# Machine-learning estimates for possibly hypothetical materials (not calculations)

Q: What does ML-r²SCAN with HSE06's shift give for glassy Si₀.₆₉Ti₀.₁₇Al₀.₁₄O₁.₉₃ (remark: a learned potential made the glass; this method failed a lab check)?
A: The estimated E_Tauc is 4.7 eV.

Q: What does ML-r2SCAN give for (Ag,Sr)Ox-inserted amorphous SiO₂/HfO₂ at a cation dose of 10.9×10¹⁴ cm⁻² (50% Ag, 50% Sr) (remark: a learned potential made the glass; this method failed a lab check; the HfO2 is largely crystalline)?
A: The Vth shift is -1.17 V.

Q: What does ML-r2SCAN give for CsK₄O₈Pa₂Rb (space group Cmmm, no. 65)?
A: The valence-band hole effective mass is 2.9 m_e.

Task: estimate the ML-r²SCAN+rVV10 with HSE06 band edges result for an antimony-for-tin substitution (Sb_Sn) in S₈Sn₂Zr₃ (space group C2/m, no. 12) (remark: further charges may be stable).
Answer: transition level ε(0/1+) measured from the VBM 1.1 eV

Task: estimate the ML-r²SCAN+rVV10 result for the (110) surface of Hg7Ga32IrSe24 (space group P1).
Answer: specific surface energy 0.5 J/m2

Task: estimate the ML-HSE06+SOC result for the GaSb₀.₈₁₂₅As₀.₁₈₇₅/Al₀.₇₅In₀.₂₅P interface, pseudomorphic on GaAs(001) (remark: this method failed a lab check).
Answer: Ec(In₀.₂₅Al₀.₇₅P) - Ec(GaAs₀.₁₈₇₅Sb₀.₈₁₂₅) -0.2 eV

Task: estimate the ML-r²SCAN+rVV10 with HSE06 band edges result for an aluminum-for-germanium substitution (Al_Ge) in Ag₂CaGeTe₄ (space group I-42m, no. 121) (remark: further charges may be stable).
Answer: transition level ε(1−/0) measured from the VBM 0.1 eV

Task: estimate the ML-r2SCAN result for CoSc₂Y₅Zn (space group Pmmm, no. 47).
Answer: compression modulus 51 GPa

Task: estimate the ML-r²SCAN+rVV10 with HSE06 band edges result for a nitrogen-for-selenium substitution (N_Se) in AsCsSe₂ (space group Pbca, no. 61) (growth conditions most conducive to defect formation) (remark: further charges may be stable).
Answer: formation energy for EF in the middle of the band gap 2.7 eV

Task: estimate the ML-HSE06 result for Rb4LiNi3F12 (space group Im-3m).
Answer: estimated band-gap energy 0.0 eV

Task: estimate the ML-r2SCAN result for F₁₁Hf₂Pr (space group Ibam, no. 72) (remark: 4f levels left out).
Answer: estimated band-gap energy 7.4 eV

Task: estimate the ML-HSE06 result for AuCa₄Sb₃ (space group C2/c, no. 15).
Answer: estimated band-gap energy 0.9 eV